| formula | space group | method | zero-point energy [meV atom⁻¹] |
|---|---|---|---|
| CaIn2Si2O8 | C2/c | ML-DFT (r2SCAN) | 80 |
| Ir3Ni4 | I4/mmm | ML-DFT (r2SCAN) | 32.5 |
| NaGaH4 | Cmcm | ML-DFT (r2SCAN) | 134 |
| CaMnIrO6 | P312 | ML-r2SCAN+U | 71.6 |